Surrogate-model predictions

[estimated HSE06] monoclinic HfO2 (space group P21/c), first-neighbour pair formed by one P atom in place of a host O atom and the Lu-on-Hf substitution: binding energy (positive if they attract) (Lu_Hf(-1) + P_O(+2) → Lu_Hf–P_O(+1)) = 0.79 eV